Formula, Symmetry, Case, Method, Remark, Result
HoRh4Sb2, Pnma, (410) surface, an ML model of the study of adsorption in HSE06 (starting from r2SCAN's structures), -, DFT-HSE06 adsorption energy of atomic hydrogen -1.0 eV
SrTiO3/BiAl0.25Sc0.75O3 on BaHf0.75Ti0.25O3(001), -, -, an ML model of a dielectric-dependent hybrid + spin-orbit coupling, this method failed a lab check, conduction band lineup (BiAl0.25Sc0.75O3 measured from SrTiO3) 0.5 eV
TeO3, R3m, -, ML-r2SCAN, -, effective mass of holes 4 mₑ
W2LuLaN2O6, P2_1, -, ML-r2SCAN+U, -, shear modulus G 70 GPa
InHBrCl, Cm, -, ML-r2SCAN+rVV10, -, predicted E_gap 2.9 eV
V2Pd8Ga, C2/m, -, ML-r2SCAN, -, predicted E_gap 0.0 eV
Cr3Al2ZnS8, R3m, -, ML-r2SCAN, without LO-TO splitting, maximum zone-center phonon frequency (no LO-TO splitting) 426 cm^-1
NiSnW2O8 (0 0 1), C2/m, from the bulk band edges, ML-r2SCAN+U, -, ionization potential (IP) 5.9 eV
amorphous In10Ag11Te79, -, -, ML-r2SCAN, a learned potential made the glass, static dielectric constant 38
Ti3Ta2Hf5, C2/m, -, ML-r2SCAN, -, predicted E_gap 0.0 eV
PdFeGa5In2La6Ba, P4/mmm, -, ML-r2SCAN, -, predicted E_gap 0.0 eV
Ca4CdO9, P2/c, -, ML-r2SCAN, -, enthalpy of formation -2.0 eV atom⁻¹
OsO2 deposited on c-BN (110), -, -, ML-r2SCAN with HSE06 band edges, this method failed a lab check, n-SBH 4.4 eV
Mo3Ti6TaZr4O2, C2/m, -, ML-r2SCAN, -, shear modulus G 66 GPa
"hexagonal BeO (10-10)/orthorhombic LaBO3 (100) heterojunction, fit 2", -, -, ML-r2SCAN+rVV10 with HSE06 band edges, -, valence band lineup (BeO measured from LaBO3) -0.2 eV
HfIn2O5, Pnma, -, ML-r2SCAN, -, predicted E_gap 2.3 eV
"crystalline TaRu/a-HfO2, with 4.5 O/nm² at the interface", -, -, ML-r2SCAN, a learned potential made the glass; this method failed a lab check, gate electrode EWF 4.3 eV
Pb5SrO9, P1, -, ML-r2SCAN+rVV10, -, bulk modulus B_0 81 GPa
SrMg3O4 (1 1 0), Pm-3m, -, ML-r2SCAN, -, E_surf 0.6 J/m^2
Zn2CaSe3 (0 1 0), Cc, -, ML-r2SCAN, -, ionization potential (IP) 5.7 eV
"ErAu2 deposited on Si (100), with interfacial Li", -, -, ML-r2SCAN with HSE06 band edges, this method failed a lab check; 4f levels left out, n-SBH 0.3 eV
CuCrP2S6, P21/c, C on S's site, ML-r2SCAN+rVV10 with HSE06 band edges, further charges may be stable, (0/-) level relative to the valence band maximum 1.2 eV
Mg0.25Cd0.75S/In0.1875Al0.8125As0.375Sb0.625 heterostructure grown on In0.375Al0.625As(001), -, -, ML-HSE06 + spin-orbit coupling, this method failed a lab check, valence band lineup (Cd0.75Mg0.25S measured from In0.1875Al0.8125As0.375Sb0.625) -2.0 eV
a-W0.7Ta0.3O2.15 on 4H-SiC, -, -, ML-r2SCAN with hybrid band edges, a learned potential made the glass; this method failed a lab check, conduction band lineup (W0.7Ta0.3O2.15 measured from 4H-SiC) 0.0 eV
Mg2GaTaO6, P21/c, -, ML-HSE06, -, predicted E_gap 5.7 eV
TiZn3 deposited on AlSb (001), -, -, ML-r2SCAN with HSE06 band edges, this method failed a lab check, n-SBH 1.0 eV
AlPd3Y2 (10-17), R-3m, -, ML-r2SCAN+rVV10, -, E_surf 1.6 J/m^2
VSeCl, C2/m, (100) surface, ML-r2SCAN+D4, -, ionization potential (IP) 5.7 eV
La3P2Se, P-3m1, -, ML-r2SCAN, -, predicted E_gap 0.0 eV
In0.3125Ga0.6875As0.0625Sb0.9375/AlAs heterostructure grown on GaAs(001), -, -, ML-HSE06 + spin-orbit coupling, this method failed a lab check, conduction band lineup (AlAs measured from In0.3125Ga0.6875As0.0625Sb0.9375) 0.1 eV
Mg solute in Ti at 800 K, -, -, ML-r2SCAN, -, Gibbs free energy of grain boundary segregation -0.2 eV
CeMgN2, R-3m, -, ML-r2SCAN, -, shear modulus G 61 GPa